crystal, theory, remark, predicted Tauc band gap [eV]
amorphous Hf₀.₄₂Ta₀.₃₆La₀.₂₂Ox, ML-r²SCAN with HSE06's shift, a learned potential made the glass; this method failed a lab check, 5.03
"amorphous Si-Zr-Ca-O-N (cation ratio Si:Zr:Ca = 70:25:5, N/(N+O) = 0.42)", ML-r²SCAN with HSE06's shift, a learned potential made the glass; this method failed a lab check, 3.86
"amorphous Si-B-O-N (cation ratio Si:B = 70:30, N/(N+O) = 0.37)", ML-r²SCAN with HSE06's shift, a learned potential made the glass; this method failed a lab check, 5.34
"amorphous Ge–As–Se (31 at.% Ge, 13 at.% As and 56 at.% Se)", ML-r²SCAN with HSE06's shift, a learned potential made the glass; this method failed a lab check, 1.35
amorphous B₀.₄₆Na₀.₂₉Si₀.₂₅Ox, ML-r²SCAN with HSE06's shift, a learned potential made the glass; this method failed a lab check, 6.66
"amorphous Ge–Si–Se (22 at.% Ge, 3 at.% Si and 75 at.% Se)", ML-r²SCAN with HSE06's shift, a learned potential made the glass; this method failed a lab check, 1.75
"amorphous As–Sb–Se–S (17 at.% As, 35 at.% Sb, 41 at.% Se and 7 at.% S)", ML-r²SCAN with HSE06's shift, a learned potential made the glass; this method failed a lab check, 1.15
"amorphous Zr–As–Se (13 at.% Zr, 16 at.% As and 71 at.% Se)", ML-r²SCAN with HSE06's shift, a learned potential made the glass; this method failed a lab check, 1.50
amorphous Ge27Si7P5Se61, ML-r²SCAN with HSE06's shift, a learned potential made the glass; this method failed a lab check, 1.51
amorphous Ge25As29Se46, ML-r²SCAN with HSE06's shift, a learned potential made the glass; this method failed a lab check, 1.25
amorphous Ge30Se41Te29, ML-r²SCAN with HSE06's shift, a learned potential made the glass; this method failed a lab check, 0.98
amorphous La₀.₅₅Hf₀.₃₇Zr₀.₀₈Ox, ML-r²SCAN with HSE06's shift, a learned potential made the glass; this method failed a lab check, 5.32
amorphous In₀.₄₈Zn₀.₂₉Sn₀.₁₅W₀.₀₈Ox, ML-r²SCAN with HSE06's shift, a learned potential made the glass; this method failed a lab check, 2.63
amorphous Hf75Ta25 oxide, ML-r²SCAN with HSE06's shift, a learned potential made the glass; this method failed a lab check, 4.96
"amorphous Ge–As–P–Te (51 at.% Ge, 14 at.% As, 5 at.% P and 30 at.% Te)", ML-r²SCAN with HSE06's shift, a learned potential made the glass; this method failed a lab check, 0.34
amorphous Ca54Al46 oxide, ML-r²SCAN with HSE06's shift, a learned potential made the glass; this method failed a lab check, 5.13
"amorphous Ga–Ge–Te (13 at.% Ga, 31 at.% Ge and 56 at.% Te)", ML-r²SCAN with HSE06's shift, a learned potential made the glass; this method failed a lab check, 0.55
amorphous Sn₀.₄₉In₀.₂₅Zn₀.₁₆Si₀.₁Ox, ML-r²SCAN with HSE06's shift, a learned potential made the glass; this method failed a lab check, 2.41
amorphous B₀.₃₉Si₀.₃₂Sr₀.₂₁Ge₀.₀₈Ox, ML-r²SCAN with HSE06's shift, a learned potential made the glass; this method failed a lab check, 6.19
amorphous N80Mg14Zr6 oxide, ML-r²SCAN with HSE06's shift, a learned potential made the glass; this method failed a lab check, 4.55
amorphous Al₀.₇₄Hf₀.₁₈Ti₀.₀₈Ox, ML-r²SCAN with HSE06's shift, a learned potential made the glass; this method failed a lab check, 4.39
"amorphous Ge–Te–S (29 at.% Ge, 54 at.% Te and 17 at.% S)", ML-r²SCAN with HSE06's shift, a learned potential made the glass; this method failed a lab check, 0.64
amorphous Bi60As22Ta18 oxide, ML-r²SCAN with HSE06's shift, a learned potential made the glass; this method failed a lab check, 3.81
Ti–B glass (89 at.% Ti and 11 at.% B), ML-r²SCAN with HSE06's shift, a learned potential made the glass; this method failed a lab check, 2.91